Output of a DFT surrogate

orthorhombic Pd$_{2}$Ir$_{2}$Zr (Cmmm, No. 65), (021)-oriented surface by ML-r²SCAN -> specific surface energy 2.12 J/m²
tetragonal GaIrSi (P4/nmm, No. 129), (112)-oriented surface by ML-r²SCAN -> ΔE_H* (r2SCAN) -0.50 eV
Ca(001) on LaScO3(010) (orthorhombic perovskite structure) by ML-r2SCAN+rVV10 (remark: this method failed a lab check) -> work of separation 2.03 J/m²
monoclinic Sn$_{2}$AlBa$_{8}$ (C2/m, No. 12) by ML-r²SCAN -> G 9.6 GPa
a-Al$_{0.9}$Mg$_{0.1}$O$_{1.45}$ on top of monolayer MoTe$_{2}$ by ML-r2SCAN with hybrid band edges (remark: a learned potential made the glass; this method failed a lab check) -> conduction band offset (Al$_{0.9}$Mg$_{0.1}$O$_{1.45}$ minus MoTe$_{2}$) 1.66 eV
Mg2PdIn3 (P63/mmc) by ML-r²SCAN -> bare plasma frequency ω$_{pl}$ 5.64 eV
HfKN4 (I41/amd) by ML-r²SCAN -> predicted energy gap 0.00 eV
Cs7O2I3 (Cmmm), (110) surface by ML-r2SCAN+rVV10 -> specific surface energy 0.19 J/m²